# Output of a DFT surrogate for known or invented materials

ML-r2SCAN run on MgCuF₅ in Imma, (112) face finished: E_vac − E_VBM = 8.9 eV
ML-r2SCAN+rVV10 run on YLa₇I₈O₈ in P2₁/c, (001) face finished: E_vac − E_VBM = 6.7 eV
ML-r2SCAN+rVV10 run on Ga₂BaSe₄ in I422, (110) face finished: E_vac − E_VBM = 4.3 eV
ML-r2SCAN+U+rVV10 run on Sc₄PtO₈ in Cmmm, (101) face finished: E_vac − E_VBM = 5.6 eV
ML-r2SCAN+rVV10 run on Na₃Be₄Sb₂MoS₁₂ in P1, (21̄0) face finished: E_vac − E_VBM = 5.3 eV
ML-r2SCAN run on Al₂ZnSiN₄ in Pmn2₁, (110) face finished: E_vac − E_VBM = 5.6 eV
ML-r2SCAN+rVV10 run on ordered GaSb₀.₅P₀.₅ in I4̄2d, (110) face finished: E_vac − E_VBM = 5.1 eV
ML-r2SCAN+rVV10 run on Cd₅Se₂Br₆ in C2/m, (201̄) face finished: E_vac − E_VBM = 6.6 eV